All results below come from a machine-learned surrogate that estimates what the named method would give; none is a calculation or measurement. Some random noise has been added.

The estimated r2SCAN+rVV10 functional places the impurity-modified work of separation for Cr(110) deposited over 9.0 H atoms per square nanometre on TiSi-terminated Ti<sub>5</sub>Si<sub>3</sub>(10-11) (remark: this method has passed no lab check, and failed one on pairs that react) at 2.75 J/m2.
System: the interface between Au(001) and Ta<sub>2</sub>B(101) containing an amount of B equivalent to 1/2 ML (remark: not checked against measurements); functional: estimated r2SCAN meta-GGA; relaxed separation work: 2.7 J/m2.
The estimated r2SCAN meta-GGA number for the relaxed work of separation of the Ta(110)-on-β-gallia-structured Al<sub>2</sub>O<sub>3</sub>(100) interface carrying S at a dose of 7.7e14 cm^-2 (remark: not checked against measurements) is 0.2 J/m2.
For reference, the estimated r2SCAN meta-GGA relaxed adhesion energy (work per area to split the interface, minimized over which surface keeps the impurity) for the Sn(100)/TaC(001) junction incorporating Si at a coverage of 1.08 ML (remark: not checked against measurements) is 0.84 J/m2.
